Neural-network predictions for known or invented materials.

Crystal	Space group	Theory	Interband ε2 (0.75 eV)
Sc₂Au₄Mn	R3̄m, No. 166	ML-r²SCAN	49.1